# Surrogate-model predictions for real and hypothetical materials (not calculations)

When Pt and Cu on each other's sites in Cu5Pd5Pt12 [P1] (charge: 0) is calculated with ML-DFT-r2SCAN, the formation energy of a close antisite pair is -0.08 eV.
We ran an ML model of a learned potential on a-As22Ge2Sb11Te65 and found that its dens. is 5.67 g/cc.